{"compound": "orthorhombic Al₂Mg₂O₅", "space_group": "#44", "method": "ML-r²SCAN", "E_f [eV per atom]": -3.1}
{"compound": "monoclinic Ba₃Si₂As₄", "space_group": "#15", "system": "Mo_As", "method": "ML-r2SCAN+rVV10 with HSE06 band edges", "remark": "further charges may be stable", "(0/1-) acceptor level above the valence band [eV]": 1.1}
{"compound": "SrLa2Mn3N4", "space_group": "P21/c", "system": "neutral Mn vacancy, Mn-rich", "method": "ML-r²SCAN", "formation energy [eV]": 1.4}
{"compound": "tetragonal ZnMnPt₂", "space_group": "#123", "method": "ML-r²SCAN", "E_f [eV per atom]": -0.7}